Estimated by a model fitted to DFT

With ML-estimated r2SCAN+rVV10, we obtain for LiTl(110) [Pm-3m] on a V₃Sb(100) [Pm-3n] substrate a work of separation of 2 J/m².
With ML-estimated r2SCAN+rVV10, we obtain for Pm-3m LaPd3(110) on P-43m Cu3NbSe4(110) (remark: this method failed a lab check: work of separation) a work of separation of 1.9 J/m².
With ML-estimated r2SCAN+rVV10, we obtain for Au(111) [Fm-3m] on a NiPS₃(001) [C2/m] substrate (remark: this method failed a lab check: work of separation) a work of separation of 0.5 J/m².
Calculations on TiGe₂(111) [Fddd] on a TiN(100) [Fm-3m] substrate with ML-estimated r2SCAN+rVV10 yield a work of separation of 1.1 J/m².
With ML-estimated r2SCAN+rVV10, we obtain for TiRu(100) [Pm-3m] on a SrRuO₃(010) [Pnma] substrate a work of separation of 5.7 J/m².
Calculations on Mo₂GaC(0001) [P6₃/mmc] on a KLuS₂(0001) [R-3m] substrate with ML-estimated r2SCAN+rVV10 (remark: this method failed a lab check: work of separation) yield a work of separation of 0.4 J/m².
With ML-estimated r2SCAN+rVV10, we obtain for Mo₃Ge(110) [Pm-3n] on a CdS(11-20) [P6₃mc] substrate (remark: this method failed a lab check: work of separation) a work of separation of 2.3 J/m².
With ML-estimated r2SCAN+rVV10, we obtain for Fe(110) [Im-3m] on a BiCuS₂(001) [Pnma] substrate (remark: this method failed a lab check: work of separation) a work of separation of 2.2 J/m².